1. ReB3O8 (Amm2), O interstitial: ML-r2SCAN with HSE06 band edges (remark: further charges may be stable) (+/0) defect level above the top of the valence band 1.42 eV
2. antifluorite Be2Si, Pd interstitial defect: ML-r2SCAN with HSE06 band edges (remark: further charges may be stable) (+/0) defect level above the top of the valence band 0.34 eV
3. Ba7Zr(LuO3)6 (R-3), O interstitial: ML-r2SCAN with HSE06 band edges (remark: further charges may be stable) (+/0) defect level above the top of the valence band 0.50 eV
4. Mg2C (Fm-3m), Al on Mg's site: ML-r2SCAN with HSE06 band edges (remark: further charges may be stable) (+/0) defect level above the top of the valence band 1.36 eV
5. Mg3TeO6 (R-3), C-for-O substitution: ML-r2SCAN with HSE06 band edges (remark: further charges may be stable) (+/0) defect level above the top of the valence band 3.51 eV
6. YPO4 (I4_1/amd), C-for-O substitution: ML-HSE (remark: further charges may be stable) (+/0) defect level above the top of the valence band 2.47 eV
7. RbCaIrH6 (F-43m), Ca vacancy: ML-HSE (remark: further charges may be stable) (+/0) defect level above the top of the valence band 1.26 eV
8. Cs3TeSe (P-6), Se vacancy: ML-DD-RSH-CAM (remark: further charges may be stable) (+/0) defect level above the top of the valence band 1.47 eV
9. LiF, Pr-for-Li substitution: ML-r2SCAN with HSE06 band edges (remark: further charges may be stable; 4f levels left out) (+/0) defect level above the top of the valence band 7.74 eV
10. B12OS (R3m), S vacancy: ML-r2SCAN+rVV10 with HSE06 band edges (remark: further charges may be stable) (+/0) defect level above the top of the valence band 1.12 eV
11. SrNiO2 (Cmcm), interstitial Ni: ML-HSE (remark: further charges may be stable) (+/0) defect level above the top of the valence band 1.61 eV
12. Rb5Cr2InSnF18 (P-4), F vacancy: ML-r2SCAN with HSE06 band edges (remark: further charges may be stable) (+/0) defect level above the top of the valence band 3.37 eV
13. AlSc3O6 (Ia-3), interstitial Sc: ML-HSE (remark: further charges may be stable) (+/0) defect level above the top of the valence band 4.97 eV
14. SrCaSn (Pnma), interstitial Sr: ML-r2SCAN with HSE06 band edges (remark: further charges may be stable) (+/0) defect level above the top of the valence band 0.67 eV
15. MgGe2O5 (P-1), Mn on Mg's site: ML-HSE (remark: further charges may be stable) (+/0) defect level above the top of the valence band 2.15 eV
16. Mg3ZnTe4 (P-43m), Tc on Zn's site: ML-r2SCAN+rVV10 with HSE06 band edges (remark: further charges may be stable) (+/0) defect level above the top of the valence band 0.94 eV
17. Sr2CaMoO6 (P2_1/c), Sr-on-Ca antisite defect: ML-DD-RSH-CAM (remark: further charges may be stable) (+/0) defect level above the top of the valence band 1.77 eV
18. Fr3ZnH5 (I4/mcm), interstitial Fr: ML-HSE (remark: further charges may be stable) (+/0) defect level above the top of the valence band 3.27 eV
19. Ba2InGaO5 (Imma), Si-for-Ga substitution: ML-HSE (remark: further charges may be stable) (+/0) defect level above the top of the valence band 2.93 eV
20. TlBi(CO3)2 (P2_1), O vacancy: ML-HSE (remark: further charges may be stable) (+/0) defect level above the top of the valence band 2.33 eV
21. BaCu2GeSe4 (P3_121), vanadium-for-Cu substitution: ML-HSE (remark: further charges may be stable) (+/0) defect level above the top of the valence band 1.38 eV
22. MgGa2GeN4 (I-42m), C-for-N substitution: ML-r2SCAN with HSE06 band edges (remark: further charges may be stable) (+/0) defect level above the top of the valence band 0.21 eV
23. ZnBe2S3 (Cc), Al on Be's site: ML-DD-RSH-CAM (remark: further charges may be stable) (+/0) defect level above the top of the valence band 4.34 eV
24. CaMnBeP2 (P2_1/c), P vacancy: ML-DD-RSH-CAM (remark: further charges may be stable) (+/0) defect level above the top of the valence band 1.24 eV